amorphous Si9As4S87 | ML-r2SCAN+D3 (remark: a learned potential made the glass) | per-atom formation energy -0.14 eV/atom
Bi₁₄SnCu₇In₇O₄₃ [P1, No. 1] | ML-r²SCAN | mean linear CTE at 300 K 8.7 ppm/°C
junction between HgMgSe (Hg content 62.5%) and ZnMgTe (Zn content 87.5%) grown on InP(001) | ML-HSE06 + spin-orbit coupling (remark: this method failed a lab check) | CBO (Zn₀.₈₇₅Mg₀.₁₂₅Te relative to Hg₀.₆₂₅Mg₀.₃₇₅Se) 1.70 eV
hexagonal CdSe (101̄0) deposited on monoclinic ZrO₂ (110) | ML-r2SCAN+rVV10 (remark: this method failed a lab check) | work of separation (WoS) 0.68 J/m^2
NiSi (001) deposited on InAs (100) | ML-r2SCAN+rVV10 (remark: this method failed a lab check) | work of separation (WoS) 1.80 J/m^2
IrMgBa₂O₆ [Fm3̄m, No. 225], (311)-oriented surface, from the bulk band edges | ML-HSE06 | IP 5.17 eV
Ba₂BiNaF₈ [I422, No. 97] | ML-r2SCAN and HSE06 | high-frequency dielectric constant ε∞ 2.41
Cu(001) on Li3PO4(010) (lithiophosphate structure) | ML-r2SCAN+rVV10 (remark: this method failed a lab check) | interfacial cleavage energy 0.60 J/m^2
interface between TiAl (101) and IrO₂ (101) (rutile structure) | ML-r2SCAN+rVV10 (remark: this method failed a lab check) | interfacial cleavage energy 5.30 J/m^2
PtCa₂O₄ [P4₁22, No. 91], (110)-oriented surface | ML-r²SCAN | IP 3.98 eV
Pt₂GaZn₃La₆ [Fm3̄m, No. 225], pair of La_Ga and Ga_La antisite defects, charge: 0 | ML-r²SCAN | site-exchange energy for two neighboring atoms 1.70 eV
In0.9375Al0.0625P/In0.4375Al0.5625As0.5625P0.4375 on Al0.25Ga0.75Sb(110) | ML-HSE06 + spin-orbit coupling (remark: this method failed a lab check) | VBO (In₀.₉₃₇₅Al₀.₀₆₂₅P relative to In₀.₄₃₇₅Al₀.₅₆₂₅As₀.₅₆₂₅P₀.₄₃₇₅) -0.09 eV
ordered Ca₀.₂₅Sr₀.₇₅O [Cm, No. 8], calcium vacancy | ML-HSE06 (remark: further charges may be stable) | (0/-1) level relative to the valence band maximum 1.06 eV
CSe (2L) | ML-r2SCAN+rVV10 (remark: this method failed a lab check) | reversible work of separation per unit interface area 0.247 J/m^2
junction between InAlSb (In content 6.25%) and In₀.₁₈₇₅Al₀.₇₅Ga₀.₀₆₂₅As₀.₁₂₅Sb₀.₈₇₅ grown on GaSb(001) | ML-HSE06 + spin-orbit coupling (remark: this method failed a lab check) | CBO (In₀.₁₈₇₅Al₀.₇₅Ga₀.₀₆₂₅As₀.₁₂₅Sb₀.₈₇₅ relative to In₀.₀₆₂₅Al₀.₉₃₇₅Sb) 0.01 eV
interface between Na (110) and NbSi₂ (112̄1) (C40 structure) | ML-r2SCAN+rVV10 (remark: this method failed a lab check) | interfacial cleavage energy 1.16 J/m^2
monolayer ZrNCl/NiTe₂ | ML-r2SCAN+rVV10 | rigid work of separation 0.22 J/m^2
ZnSr₃SeSO₆ [P312, No. 149] | ML-r²SCAN | high-frequency dielectric constant ε∞ 3.73
Sc₂Li₃As₃F₂₄ [P4/mmm, No. 123] | ML-HSE06 | high-frequency dielectric constant ε∞ 1.95
Mg₄InPd₃Ca₂ [P4̄m2, No. 115] | ML-r²SCAN | predicted band-gap energy 0.00 eV
ZnCdMg₂Se₄ [I4̄2m, No. 121], tellurium incorporated on the zinc sublattice, in the growth regime where the defect forms most readily | ML-r2SCAN+rVV10 with HSE06 band edges (remark: further charges may be stable) | formation energy (EF = Eg/2) 1.84 eV
Na₂Se₂O₇ [P1̄, No. 2] | ML-r2SCAN, without spin-orbit coupling, over all directions | me* 0.64 mₑ
Os₃TmB₂ [P6/mmm, No. 191], (0001)-oriented surface | ML-r²SCAN | vacuum work function 3.73 eV
LaZn/GaAs (100) interface | ML-r²SCAN | interface energy -1.90 J/m^2